Estimates, from a fitted model

# ML-estimated Poisson ratio; ML-estimated room-temperature thermal conductivity [W/(m K)]; ML-estimated elastic modulus [GPa]; ML-estimated atomic volume [Å³ per atom]
Ca0.42Ni4Sb8.3Sn3.7 | 0.27, 16, 107, 23
Mg0.96Mn0.04O2H2 (P-3m1, No. 164) | 0.17, 13, 87, 8.2
Te2CS | 0.29, 2.2, 19.8, 26
Ca0.7Sr0.3O | 0.22, 8, 174, 14.8
Dy2O2S0.02Se0.98 | 0.27, 5.8, 161, 17.2
Ce3GaCN | 0.26, 1.8, 115, 21
R32 AlSe5 | 0.27, 1.2, 22.7, 28
NaTeZr12N4 | 0.28, 9, 177, 18.2